Hf10Nb3Pd2Ru8Cl (space group F-43m) | ML-r²SCAN | elastic stiffness C11: 286 GPa
BaCa₂MoO₆ (space group #148) | ML-r²SCAN | elastic stiffness C11: 183 GPa